Machine-learned estimates follow: all values approximate what the named method would give, and none is a calculation or measurement. Some random noise has been added.

Next is the first-neighbour pair formed by the V_O defect and Cr at an interstitial site in zircon, ZrSiO4, where ML-estimated HSE06 puts the pair dissociation energy (energy needed to split the neutral pair into isolated neutral defects) at 3.04 eV.
Q: What is the ML-estimated HSE06 neutral-pair binding energy for Ga at a site normally held by B and one Cl atom in place of a host N atom in adjacent positions in the bulk hexagonal BN lattice? A: about 4.51 eV.
For a system consisting of an interstitial Ag atom taken up by a single Al vacancy in AlAs (F-43m), the ML-estimated HSE06 binding energy (separated minus paired, all defects neutral) is 3.77 eV.
The table lists the ML-estimated HSE06 complex binding energy (sum of the two neutral formation energies minus that of the neutral pair) for the 1NN complex of Al substituting for Ga with substitutional B on the In site in In0.5Ga0.5As, with In and Ga in alternate (001) planes (the real alloy is mostly random) as 0.0 eV.
The table lists the ML-estimated HSE06 pair binding strength (energy by which the neutral pair lies below its separate neutral constituents) for an extra W atom between lattice sites and P on the Ti sublattice side by side in rutile TiO2 as about 1.32 eV.
Turning to the first-neighbour pair formed by Bi occupying one Mo site and the C-on-Mo substitution in monolayer MoTe2, the ML-estimated HSE06 neutral-state binding energy amounts to 1.4 eV.
If you need the binding energy (neutral pair relative to its separate neutral parts, positive if bound) for a defect pair in cuprite Cu2O with Li at a site normally held by Cu next to an interstitial O atom, ML-estimated HSE06 gives about 0.18 eV.
For CaF2 (Fm-3m) with the O-on-F substitution sitting right next to the Hf interstitial, ML-estimated HSE06 gives the pair binding energy (neutral charge states, negative if unbound) as 8.1 eV.
Evaluating the pair binding energy (energy of the isolated neutral defects minus that of the neutral pair) for the 1NN complex of a vacancy on the Sb sublattice with an extra Ru atom between lattice sites in zinc-blende GaSb with ML-estimated HSE06 gives 2.9 eV.
In the ML-estimated HSE06 description of Sb substituting for Ga and Mn at an interstitial site in adjacent positions in the GaP (F-43m) lattice, the binding energy (energy released when two neutral defects form a neutral pair) is 0.4 eV.
Turning to interstitial Ag directly beside one N atom in place of a host As atom in BAs, the ML-estimated HSE06 complex binding energy (sum of the two neutral formation energies minus that of the neutral pair) amounts to 3.0 eV.
In this work, the neutral-pair binding energy (positive when the pair is more stable than its separate neutral parts) for one W atom in an interstitial position and one H atom in place of a host F atom side by side in CaF2 at the ML-estimated HSE06 level is about 4.50 eV.
